Machine-learning estimates, not calculations

[surrogate r2SCAN+rVV10] hexagonal Tb (0001)/monoclinic AlNbO4 (110) (remark: this method failed a lab check: work of separation): separation work = 2.5 J m⁻²
[surrogate r2SCAN+rVV10] P42/mnm Ti2N(110) on I4/mmm In(110): separation work = 3.1 J m⁻²
[surrogate r2SCAN+rVV10] I4/m Ti5Te4(100) on P4/nmm ZrSiS(001): separation work = 0.3 J m⁻²
[surrogate r2SCAN+rVV10] zinc-blende AlSb (111)B/monoclinic Ga4GeO8 (20-1): separation work = 0.8 J m⁻²
[surrogate r2SCAN+rVV10] cubic SrTl (100)/α-Ti3AlC2 (0001): separation work = 2.6 J m⁻²
[surrogate r2SCAN+rVV10] hexagonal NdGa2 (10-11)/bcc Na (111): separation work = 1.1 J m⁻²
[surrogate r2SCAN+rVV10] cubic SrMg (110)/cubic ScPt (111): separation work = 2.3 J m⁻²
[surrogate r2SCAN+rVV10] P4/mmm TiAl(101) on P3121 BaZnO2(0001) (remark: this method failed a lab check: work of separation): separation work = 2.4 J m⁻²
[surrogate r2SCAN+rVV10] cubic Nb3Sn (100)/hexagonal Pt2Si3 (10-10): separation work = 3.5 J m⁻²
[surrogate r2SCAN+rVV10] R-3m Al4C3(0001) on R-3m KYS2(0001): separation work = 0.3 J m⁻²
[surrogate r2SCAN+rVV10] hexagonal Ru (10-11)/orthorhombic Pd3B (001): separation work = 3.9 J m⁻²
[surrogate r2SCAN+rVV10] Pa-3 PtAs2(110) on I-42d CuInS2(101): separation work = 1 J m⁻²
[surrogate r2SCAN+rVV10] trigonal NiTe2 (0001)/cubic ZnAl2O4 (111) (remark: this method failed a lab check: work of separation): separation work = 0.9 J m⁻²
[surrogate r2SCAN+rVV10] Fd-3m LaPt2(110) on Pnma Bi2S3(100) (remark: this method failed a lab check: work of separation): separation work = 1.5 J m⁻²
[surrogate r2SCAN+rVV10] I-42d CuGaS2(101) on Pnnm OsP2(001): separation work = 1.6 J m⁻²
[surrogate r2SCAN+rVV10] rhombohedral PdCoO2 (01-12)/orthorhombic Ag2GeS3 (110) (remark: this method failed a lab check: work of separation): separation work = 1.1 J m⁻²
[surrogate r2SCAN+rVV10] cubic SrTl (111)/α-Pt2Si (112): separation work = 2.3 J m⁻²
[surrogate r2SCAN+rVV10] tetragonal InBi (001)/orthorhombic P2O5 (100) (remark: this method failed a lab check: work of separation): separation work = 0.2 J m⁻²
[surrogate r2SCAN+rVV10] orthorhombic IrGe (101)/tetragonal ZrH2 (101): separation work = 2.6 J m⁻²
[surrogate r2SCAN+rVV10] Ti-terminated CaTiO3 (010) (orthorhombic perovskite structure)/Tl (0001) interface (remark: this method failed a lab check: a work of adhesion's change between two substrates): ideal work of separation (W_sep) = 0.6 J m⁻²
[surrogate r2SCAN+rVV10] ZrC (110) (rock salt structure)/Pt3Sn (111) interface (remark: this method has passed no lab check, and failed one on pairs that react): ideal work of separation (W_sep) = 3.9 J m⁻²
[surrogate r2SCAN+rVV10] cubic V3Sb (100)/hexagonal Cr2AlC (0001): separation work = 4.5 J m⁻²
[surrogate r2SCAN+rVV10] bcc W (110)/rhombohedral RbHoSe2 (0001) (remark: this method failed a lab check: work of separation): separation work = 0.3 J m⁻²
[surrogate r2SCAN+rVV10] trigonal GeO2 (10-10)/cubic NaCl (110): separation work = 1.1 J m⁻²
[surrogate r2SCAN+rVV10] perovskite YScO3 (110)/trigonal Tm2O2S (0001): separation work = 1.6 J m⁻²
[surrogate r2SCAN+rVV10] hexagonal SrPd5 (10-10)/hexagonal Ni3N (0001): separation work = 3.8 J m⁻²
[surrogate r2SCAN+rVV10] cubic ZrRu (100)/hexagonal NbSi2 (10-10): separation work = 5 J m⁻²
[surrogate r2SCAN+rVV10] tetragonal Bi2O2Te (103)/cubic CsCl (110): separation work = 0.4 J m⁻²
[surrogate r2SCAN+rVV10] MAX-phase Ti2AlN (0001)/orthorhombic perovskite NaMgF3 (001) (remark: this method failed a lab check: work of separation): separation work = 1.1 J m⁻²
[surrogate r2SCAN+rVV10] fcc Th (111)/orthorhombic Mo2C (101): separation work = 3.9 J m⁻²
[surrogate r2SCAN+rVV10] cubic LiZn (111)/CrB-type TaB (010): separation work = 2.9 J m⁻²
[surrogate r2SCAN+rVV10] cubic BAs (100)/orthorhombic CaSO4 (010): separation work = 0.3 J m⁻²